Wherever a method is named below, the value is a machine-learned estimate of what it would give, not a calculation or measurement. Some random noise has been added.

Density functional theory with estimated r2SCAN puts the best-site segregation energy for interstitial chromium placed at the YGe (CrB type)-on-silicon(111) interface (remark: an idealized interface) at -1.6 eV.
The estimated HSE06 number for the E_bind for neutral defects (positive means attraction) of C in an interstitial position complexed with a substitutional La dopant in diamond-cubic germanium is 2.3 eV.
Note that the estimated r2SCAN interfacial dopant segregation energy for the zinc interstitial at the interface of scandium monogermanide (CrB type) on SiGe(100) (remark: an idealized interface) is -0.5 eV.
In the case of silver(001)/zirconia(101) (tetragonal zirconia type) with 1/2 ML of sulfur between film and substrate (remark: this method failed a lab check: a work of adhesion's change between two substrates), the relaxed separation work (lower of the values for leaving the impurity on the film or on the substrate) from estimated r2SCAN+rVV10 is 0.4 J/m^2.
Estimated binding energy E$_{b}$ for neutral defects (positive means attraction) for the F$_\text{Ge}$–Ca$_\text{Ge}$ complex in diamond-cubic germanium (Fd$\bar{3}$m, no. 227) (estimated HSE06): 3.1 eV.
Estimated HSE06 predicts the interstitial binding energy (relative to the existing neutral cluster and a distant neutral interstitial, positive if bound) for the defect in diamond-cubic Ge (Fd-3m) made by adding an interstitial niobium atom to the vacancy-centred SnV cluster to be 2.6 eV.
In estimated HSE06, the binding energy E$_b$ (neutral pair from neutral constituents, isolated defects minus complex) associated with the complex formed by tantalum at the silicon position and boron at an interstitial site in zinc blende SiGe (ordered alloy phase) is about 1.99 eV.
Property: interface segregation energy; system: the dihafnium silicide (CuAl2 type)/SiGe(100) heterointerface hosting boron on the Si sublattice (remark: an idealized interface); estimated r2SCAN value: -0.9 eV.
What does estimated HSE06 give for the trapping energy (energy released when the neutral cluster binds one more neutral interstitial) of a vacancy decorated with one P on adjacent substitutional sites in α-Ge with an extra palladium atom between lattice sites attached? about 3.21 eV.
In the case of a pair made of C in an interstitial position and vanadium in an interstitial position in diamond cubic Si (Fd3̄m), the association energy (neutral pair from neutral constituents, energy cost of separating the pair) from estimated HSE06 is 1.8 eV.
When the niobium–phosphorus complex (NbGe–PGe) in α-germanium is treated with estimated HSE06, the pairing energy (energy cost of separating the pair) for neutral defects is 0.9 eV.
Turning to a defect pair in single-layer tungsten disulfide with an added sulfur atom on top of the layer next to arsenic on the W sublattice, the estimated HSE06 pair binding strength (energy by which the neutral pair lies below its separate neutral constituents) amounts to about 1.0 eV.
The estimated HSE06 prediction for the interstitial trapping energy (energy before capture minus energy after, neutral charge states throughout) of a vacant site bordered by three Bi in substitutional positions in Ge (germanium) with one boron atom in an interstitial position attached is 2.56 eV.
